According to ML-r²SCAN+rVV10 on a learned potential's paths, N vacancy hopping in trigonal N3O6Sc7 (No. 162) (ion charge: 2, path: the easiest) has a migration barrier of 2.37 eV. According to ML-r²SCAN+rVV10 on a learned potential's paths, Zn vacancy hopping in monoclinic ordered Cu2Mg0.125Zn0.875SiS4 (No. 8) (ion charge: 2, path: the easiest) has a migration barrier of 0.87 eV. According to ML-r²SCAN on a learned potential's paths, vanadium vacancy hopping in rhombohedral CTiV (No. 166) (path: the easiest) has a migration barrier of 2.50 eV. At the ML-r²SCAN on a learned potential's paths level, Ca migration by the vacancy mechanism in CaV2O6 (P-1) (charge: 2, path: the easiest) shows a migration barrier of 1.51 eV. According to ML-r²SCAN on a learned potential's paths, Bi migration by the vacancy mechanism in Bi2O2Te (Pnnm) (charge: 3, path: the easiest) has a migration barrier of 2.06 eV. According to ML-r²SCAN on a learned potential's paths, Ta vacancy hopping in monoclinic C6Nb5Ta (No. 12) (path: the easiest) has a migration barrier of 4.31 eV. According to ML-HSE06 on a learned potential's paths, Mg(i) migration in monoclinic B2MgS4 (No. 14) (ion charge: 1, path: the easiest) has a migration barrier of 0.68 eV. At the ML-r²SCAN on a learned potential's paths level, O migration by the vacancy mechanism in Nd6O7Se2 (P2/m) (charge: -2, path: the easiest) shows a migration barrier of 0.72 eV. At the ML-r²SCAN on a learned potential's paths level, Ag vacancy hopping in orthorhombic AgO8Re2 (No. 36) (ion charge: 2, path: the easiest) shows a migration barrier of 1.22 eV. According to ML-r²SCAN on a learned potential's paths, Ca migration by the interstitial mechanism in Ca2Si (Pnma) (path: the easiest) has a migration barrier of 0.25 eV. According to ML-r²SCAN on a learned potential's paths, As migration by the vacancy mechanism in VAs4 (Immm) (path: the easiest) has a migration barrier of 0.47 eV. At the ML-r²SCAN on a learned potential's paths level, Tl(i) migration in tetragonal Na2O4TaTl (No. 121) (ion charge: 2, path: the easiest) shows a migration barrier of 0.07 eV.